Surrogate-model predictions

| compound | method | remark | result |
|---|---|---|---|
| pyrite CuS2(100) on orthorhombic perovskite KNbO3(100) | estimated r2SCAN+rVV10 | this method failed a lab check: work of separation | ideal work of separation (W_sep) 0.37 J/m² |
| Fm-3m HoTe(100) on R-3m KLaTe2(10-14) | estimated r2SCAN+rVV10 | this method failed a lab check: work of separation | ideal work of separation (W_sep) 0.51 J/m² |
| cubic LuS(100) on cubic TmAu(110) | estimated r2SCAN+rVV10 | - | ideal work of separation (W_sep) 1.58 J/m² |
| V(110)/B-terminated ZrB2(0001) (aluminium diboride structure) | estimated r2SCAN+rVV10 | this method has passed no lab check, and failed one on pairs that react | separation work 6.8 J/m² |
| P6/mmm YbSi2(11-21) on Ibam SiSe2(110) | estimated r2SCAN+rVV10 | this method failed a lab check: work of separation | ideal work of separation (W_sep) 0.63 J/m² |
| body-centered cubic Li(100) on rhombohedral BaGeF6(01-12) | estimated r2SCAN+rVV10 | this method failed a lab check: work of separation | ideal work of separation (W_sep) 1.13 J/m² |
| C2/m Ta2Te3(20-1) on P-3m1 CaMg2As2(10-11) | estimated r2SCAN+rVV10 | this method failed a lab check: work of separation | ideal work of separation (W_sep) 0.43 J/m² |
| Sr(111)/La2SiO5(−101) (X1 oxyorthosilicate structure) | estimated r2SCAN+rVV10 | this method failed a lab check: a work of adhesion's change between two substrates | separation work 0.75 J/m² |
| P63mc MoN(10-10) on P21/m HfTe3(001) | estimated r2SCAN+rVV10 | - | ideal work of separation (W_sep) 1.2 J/m² |
| ε-Ni3N(10-11) on trigonal Co2AlSi2(01-11) | estimated r2SCAN+rVV10 | - | ideal work of separation (W_sep) 4.12 J/m² |
| cubic GaN(110) on B3 AlSb(110) | estimated r2SCAN+rVV10 | - | ideal work of separation (W_sep) 1.54 J/m² |
| orthorhombic YGe3(001) on 4H-CdBr2(0001) | estimated r2SCAN+rVV10 | this method failed a lab check: work of separation | ideal work of separation (W_sep) 0.36 J/m² |
| cubic LuRh2(110) on B2 LiTl(110) | estimated r2SCAN+rVV10 | - | ideal work of separation (W_sep) 2.45 J/m² |
| cubic V3Ge(100) on rhombohedral Bi(01-12) | estimated r2SCAN+rVV10 | - | ideal work of separation (W_sep) 2.13 J/m² |
| Fm-3m LaMg3(111) on Pn-3m SiC2N4(111) | estimated r2SCAN+rVV10 | this method failed a lab check: work of separation | ideal work of separation (W_sep) 1.61 J/m² |
| cubic PtSn2(110) on cubic V3Si(110) | estimated r2SCAN+rVV10 | - | ideal work of separation (W_sep) 3.49 J/m² |